{"compound": "HfAuZn2", "space_group": "Cmcm, No. 63", "method": "ML-r²SCAN", "plasma frequency ω_p [eV]": 4.15}
{"compound": "TbMn2", "space_group": "Cmcm, No. 63", "method": "ML-r²SCAN", "plasma frequency ω_p [eV]": 1.96}
{"compound": "MgAgBi2Te2Pd2", "space_group": "P6_3/mmc, No. 194", "method": "ML-r²SCAN", "plasma frequency ω_p [eV]": 3.64}
{"compound": "HfZrSnMg", "space_group": "P4/nmm, No. 129", "method": "ML-r²SCAN", "plasma frequency ω_p [eV]": 3.58}
{"compound": "Hf5ZnIn4", "space_group": "P4/mmm", "method": "ML-r²SCAN", "plasma frequency ω_p [eV]": 4.53}
{"compound": "Sr2ScAu4Ir3", "space_group": "P-4m2, No. 115", "method": "ML-r²SCAN", "plasma frequency ω_p [eV]": 2.85}
{"compound": "MgScTi2CN3", "space_group": "P4/mmm, No. 123", "method": "ML-r²SCAN", "plasma frequency ω_p [eV]": 2.54}
{"compound": "Nb5H4S2", "space_group": "I4/mmm", "method": "ML-r²SCAN", "plasma frequency ω_p [eV]": 4.44}
{"compound": "YZr2P3", "space_group": "Immm, No. 71", "method": "ML-r²SCAN", "plasma frequency ω_p [eV]": 5.28}
{"compound": "Zr4WSn3", "space_group": "P4/mmm, No. 123", "method": "ML-r²SCAN", "plasma frequency ω_p [eV]": 3.56}
{"compound": "CrAu6In", "space_group": "P4/mmm, No. 123", "method": "ML-r²SCAN", "plasma frequency ω_p [eV]": 5.57}
{"compound": "HfAgAu2", "space_group": "Pmmn, No. 59", "method": "ML-r²SCAN", "plasma frequency ω_p [eV]": 4.74}